Formula; Theory; Remark; Hole barrier from the first layer into the second [eV]
Sr0.5Ca0.5Zr0.25Ti0.75O3/AgNbO3 interface on a (001) NaTa0.25Sb0.75O3 substrate; an ML model of a dielectric-dependent hybrid with spin–orbit coupling; this method failed a lab check; -1.09